- Ta3Nb3Ga2O18 (P2): ML-DFT-r2SCAN electron effective mass 2.3 m_e
- Mg₁₅ZnSe₁₆ (Cmm2, orthorhombic): ML-r²SCAN, without spin-orbit coupling, over all directions electron effective mass 0.23 m_e
- NaV₃O₆(PoO₃)₂ (P1̄, triclinic): ML-DFT-r2SCAN electron effective mass 5 m_e
- CsGdSe₄ (P4/nbm, tetragonal): ML-r²SCAN+rVV10 electron effective mass 0.6 m_e
- C₅H₁₀N₇NaO₂ (P1̄, triclinic): ML-r²SCAN+rVV10 electron effective mass 9 m_e
- SbO(AsO4) (P212121): ML-r²SCAN+rVV10 electron effective mass 0.4 m_e
- Cd₂MgTi₃O₉ (P4/mmm, tetragonal): ML-r²SCAN+rVV10, without spin-orbit coupling, over all directions electron effective mass 0.8 m_e
- Cs2Sc2US6 (C2/m): ML-r²SCAN+rVV10 electron effective mass 7 m_e
- C₂H₆Li₄O₄PRb (Fdd2, orthorhombic): ML-r²SCAN+rVV10 electron effective mass 0.8 m_e
- NaBa₂MnH₆ (Fm3̄m, cubic): ML-DFT-r2SCAN electron effective mass 1.3 m_e
- Sn₂P₂Se₆ (P2₁/c, monoclinic): ML-r²SCAN+rVV10 electron effective mass 0.6 m_e
- RbAl(SO4)2 (C2/m): ML-DFT-r2SCAN electron effective mass 0.5 m_e
- Ba₂PdTiO₆ (P1̄, triclinic): ML-DFT-r2SCAN electron effective mass 0.9 m_e
- Ba₂CaAs₂ (P2₁/c, monoclinic): ML-r²SCAN+rVV10 electron effective mass 1.2 m_e
- H3B3O6 (Pnma): ML-r²SCAN+rVV10 electron effective mass 0.6 m_e
- Be₂CuTe₃P₆O₂₄ (P1̄, triclinic): ML-DFT-r2SCAN electron effective mass 31 m_e
- Cs₂NaRuSe₄Br₄Cl₆ (P3̄m1, trigonal): ML-r²SCAN+rVV10 electron effective mass 6 m_e
- Cs2Li2TiTe3O (Cmc21): ML-r²SCAN+rVV10 electron effective mass 4 m_e
- CaPO₄ (P1̄, triclinic): ML-r²SCAN+U electron effective mass 6 m_e
- Sr₅In₂Se₆ (R3̄m, rhombohedral): ML-r²SCAN+rVV10 electron effective mass 0.4 m_e
- YCu₃Ir₂Se₂S₄ (P3m1, trigonal): ML-r²SCAN+rVV10 electron effective mass 0.6 m_e
- B₁₈TeSe₁₅S₃ (P2₁, monoclinic): ML-r²SCAN+rVV10 electron effective mass 0.7 m_e
- C₆H₄Cl₅NSTe₂ (P1̄, triclinic): ML-r²SCAN+rVV10 electron effective mass 2.0 m_e
- MnPO₃F·2H₂O (P1̄, triclinic): ML-r²SCAN+U electron effective mass 0.5 m_e
- (NH₄)₂SrCl₄·2H₂O (P4₂/mnm, tetragonal): ML-r²SCAN+rVV10 electron effective mass 0.5 m_e
- Hg3Th2S6 (P-1), carriers: electrons: ML-HSE06 with spin-orbit coupling where it matters, over all directions electron effective mass 0.7 m_e
- CuPaTiO₅ (C2/c, monoclinic): ML-r²SCAN+U electron effective mass 6 m_e
- Bi₃TlO₆ (R3̄, rhombohedral): ML-DFT-r2SCAN electron effective mass 1.2 m_e
- Bi11CrF36 (C2): ML-DFT-r2SCAN electron effective mass 18 m_e
- C₂₆H₂₂N₄O₄ (P1̄, triclinic): ML-DFT-r2SCAN electron effective mass 6 m_e
- Rb₂MnIn₂As₂O₁₁ (R3m, rhombohedral): ML-DFT-r2SCAN electron effective mass 0.7 m_e
- Cs₂LiAlSb₂ (Ibam, orthorhombic): ML-r²SCAN+rVV10 electron effective mass 0.6 m_e